Estimates for ideal, clean interfaces

P4/mbm Mo3B2(100) on Fd-3m LaMg2(111) by ML-r2SCAN+rVV10 -> work per unit area to separate the interface into two free surfaces 3.09 J m⁻²
tetragonal Hf3Te2 (001) on top of rhombohedral IrF3 (01-12) by ML-r2SCAN+rVV10 (remark: this method failed a lab check: work of separation) -> work per unit area to separate the interface into two free surfaces 0.63 J m⁻²
Pm-3m HfIr3(111) on Fm-3m Na2Se(110) by ML-r2SCAN+rVV10 (remark: this method failed a lab check: work of separation) -> work per unit area to separate the interface into two free surfaces 1.31 J m⁻²
Pmmn TaNi3(100) on Fm-3m LaMg3(111) by ML-r2SCAN+rVV10 -> work per unit area to separate the interface into two free surfaces 3.05 J m⁻²
P63/mmc Cd(0001) on Fm-3m NaCl(100) by ML-r2SCAN+rVV10 (remark: this method failed a lab check: work of separation) -> work per unit area to separate the interface into two free surfaces 0.28 J m⁻²
cubic Ir (111) on top of rhombohedral BiI3 (0001) by ML-r2SCAN+rVV10 (remark: this method failed a lab check: work of separation) -> work per unit area to separate the interface into two free surfaces 0.66 J m⁻²
Ir (001) on top of MoB (112) by ML-r2SCAN+rVV10 (remark: this method has passed no lab check, and failed one on pairs that react) -> reversible work per unit area to separate the interface into two free surfaces 5.31 J m⁻²
P42/mnm IrO2(110) on Pnma ThS2(100) by ML-r2SCAN+rVV10 (remark: this method failed a lab check: work of separation) -> work per unit area to separate the interface into two free surfaces 1.96 J m⁻²
hexagonal Ru (0001) on top of CsCl-type LiTl (110) by ML-r2SCAN+rVV10 -> work per unit area to separate the interface into two free surfaces 2.83 J m⁻²
tetragonal Hf3Ge (100) on top of hexagonal Tb (10-10) by ML-r2SCAN+rVV10 -> work per unit area to separate the interface into two free surfaces 3.06 J m⁻²
rhombohedral TiNb3O6 (10-11) on top of cubic ErAuSn (110) by ML-r2SCAN+rVV10 -> work per unit area to separate the interface into two free surfaces 1.66 J m⁻²
Pm-3m Sr3BiN(100) on Pnna GeAsSe(001) by ML-r2SCAN+rVV10 -> work per unit area to separate the interface into two free surfaces 1.11 J m⁻²
P-62m Pt2Ge(10-11) on P63mc ZnO(10-10) by ML-r2SCAN+rVV10 (remark: this method failed a lab check: work of separation) -> work per unit area to separate the interface into two free surfaces 1.71 J m⁻²
cubic CaSe (100) on top of orthorhombic Sr2In2O5 (100) by ML-r2SCAN+rVV10 -> work per unit area to separate the interface into two free surfaces 1.07 J m⁻²
Zn (0001) on top of RuO2 (110) by ML-r2SCAN+rVV10 (remark: this method has passed no lab check, and failed one on pairs that react) -> reversible work per unit area to separate the interface into two free surfaces 1.6 J m⁻²
orthorhombic InBr (010) on top of tetragonal K2PdCl4 (001) by ML-r2SCAN+rVV10 -> work per unit area to separate the interface into two free surfaces 0.29 J m⁻²